Estimates, from a fitted model

# ML-estimated E_g [eV]; ML-estimated formation enthalpy [eV/atom]; ML-estimated thermal conductivity [W/(cm K)]; ML-estimated highest Γ-point phonon frequency [wavenumbers]
Ba₀.₅Sr₁.₅YNbO₆: 3.9, -3.4, 0.0198, 806
Ga₂Na₂SiSe₆: 2.9, -0.9, 0.0095, 448
InN₀.₉₇Sb₀.₀₃: 0.76, -0.07, 0.396, 582
Cu₁.₈Cs₀.₂O₄Se: 2.4, -1.0, 0.0173, 860
Ba₂MnO₄: 1.4, -2.7, 0.0165, 636
TaInPb3O7: 3.1, -1.9, 0.0106, 762
Sr3SiSb2Se8: 1.4, -1.2, 0.00493, 419
Ag₂MnSiS₄: 2.7, -0.66, 0.0058, 518
Cu₀.₉₅Ag₀.₀₅PtRhS₄: 0.61, -0.48, 0.0403, 386
Sr0.9Ba2.1NaTaO6: 4.4, -3.1, 0.0127, 764
Nb2Cu0.1Ag0.9PS10: 1.6, -0.61, 0.0155, 626
tetragonal Ni₂Se₄W (No. 121): 0.61, -0.39, 0.0252, 300
Li₀.₁Co₀.₉O: 2.2, -1.4, 0.057, 535
SiRuP: 1.0, -0.62, 0.134, 514
FeP3: 0.37, -0.41, 0.177, 512
MoCu₃C₆N₆: 2.9, 0.30, 0.0252, 2282
Ca₀.₆Cd₀.₄O: 3.8, -2.5, 0.0473, 472
BiLi₂O₃: 1.8, -1.7, 0.0183, 606
AgAlS₁.₉₆O₀.₀₄: 3.2, -0.9, 0.0080, 478
Nb₂CdPb₃O₉: 3.3, -2.0, 0.0115, 797
CuGa₀.₈Al₀.₂S₂: 2.6, -0.79, 0.0329, 437
MgAgSb₀.₉₈O₀.₀₂: 0.44, -0.28, 0.0408, 206
FeBa₃Se₄Cl: 1.3, -1.9, 0.0085, 274
Sm₅Sr₂H₃O₁₁: 4.8, -3.1, 0.0154, 1548